Machine-learning estimates, not calculations

indium arsenide (110) covered by NdMg₂ (111)
functional: ML-predicted r2SCAN+rVV10
remark: this method failed a lab check: work of separation
work of separation: 1.86 J/m²

Im-3m W(110) on P212121 Ag2SiO3(011)
functional: ML-predicted r2SCAN+rVV10
remark: this method failed a lab check: work of separation
work of separation: 2.66 J/m²

YAg (110) covered by titanium diboride (101̄2)
functional: ML-predicted r2SCAN+rVV10
work of separation: 3.26 J/m²

thulium nitride (100) covered by tantalum arsenide (001)
functional: ML-predicted r2SCAN+rVV10
remark: this method failed a lab check: work of separation
work of separation: 4.6 J/m²

CuZn (110)/antifluorite-structured lithium oxide (111)
functional: ML-predicted r2SCAN+rVV10
remark: this method failed a lab check: a work of adhesion's change between two substrates
work of separation: 0.7 J/m²

cesium hexachlorostannate (100) covered by yttrium tetraboride (001)
functional: ML-predicted r2SCAN+rVV10
remark: this method failed a lab check: work of separation
work of separation: 0.65 J/m²

CaPdF₆ (112̄0) covered by palladium (100)
functional: ML-predicted r2SCAN+rVV10
remark: this method failed a lab check: work of separation
work of separation: 1.18 J/m²

hexagonal niobium nitride (101̄2) covered by scandium monotelluride (101̄1)
functional: ML-predicted r2SCAN+rVV10
work of separation: 2.39 J/m²